Calculated results with some random noise added

When Nb on Zr's site next to interstitial O in monoclinic ZrO2 (space group P21/c) is calculated with approximate HSE06 (remark: Nb_Zr–O_i(+1) is lower with its parts further apart), the E_bind (Nb(Zr)⁺¹ + Oᵢ⁰ ⇌ (Nb(Zr)-Oᵢ)⁺¹, isolated defects minus complex) is 0.02 eV.